formula; functional; valence offset (film less substrate) [eV]
cubic NaH(100) on orthorhombic InGaN2(010) [wurtzite (10-10)]; ML-r2SCAN+rVV10 with HSE06 band edges; -1.58